| formula | space group | system | functional | remark | result |
|---|---|---|---|---|---|
| CoB | Cmcm | (010) surface | ML-RPBE | - | Ead of O using RPBE 0.11 eV |
| Nb2MoSeS5 | I4/mmm | - | ML-r²SCAN+rVV10 | - | shear modulus of elasticity 31.3 GPa |
| Bi3La on amorphous ZrO2 | - | - | ML-DFT (r2SCAN) | a learned potential made the glass; this method failed a lab check | metal gate effective work function 3.76 eV |
| FeGa7AlAs9O36 | C2 | neutral oxygen vacancy, O-rich limit | ML-r²SCAN+U | - | energy of formation 2.56 eV |
| GaZr | Cmcm | V_Ga migration, path: the easiest | ML-r²SCAN on a learned potential's paths | - | migration energy 0.73 eV |
| Cu3Au (111) on a MgWO4 (010) (wolframite structure) substrate | - | - | ML-r²SCAN+rVV10 with HSE06 band edges | - | Schottky barrier Φn 1.06 eV |
| Mg6Ba3As2PN3 | C2/c | antisite nitrogen on the magnesium sublattice | ML-hybrid DFT (HSE06) | further charges may be stable | trap level Et − Ev (+1/0) 0.74 eV |
| orthorhombic BaTiO3 (100) with a β-Mo2N (100) overlayer | - | - | ML-r²SCAN+rVV10 | this method failed a lab check | separation work 2.53 J/m² |
| CoAl14Nb4 | Pmmm | (301) surface | ML-DFT (r2SCAN) | - | WF 4.35 eV |
| RhFeSr2O6 | R-3 | - | ML-r²SCAN+U | without LO-TO splitting | maximum zone-center phonon frequency (no LO-TO splitting) 695 cm^-1 |
| CuAl5Se8 | F-43m | N on Se's site, in the growth that favours it most | ML-r²SCAN with HSE06 band edges | further charges may be stable | defect formation energy at mid-gap 1.83 eV |
| Ti5Ca10Ge4P2N22 | C2/m | (110) surface | ML-r²SCAN+rVV10 | - | E_vac − E_VBM 3.81 eV |
| ZrCuAgS3 | Cmcm | - | ML-DFT (r2SCAN) | - | ion-clamped dielectric constant (r²SCAN) 10.9 |
| a-Si53Al40Ga7 | - | - | ML-r²SCAN+rVV10 | a learned potential made the glass | formation energy E_f 0.08 eV/atom |
| amorphous La53Co47 oxide | - | - | ML-r²SCAN+rVV10 | a learned potential made the glass | material density 6.09 g/cm³ |
| HgCs3Br5 | I4/mcm | - | ML-hybrid DFT (HSE06) | - | ε∞ 2.99 |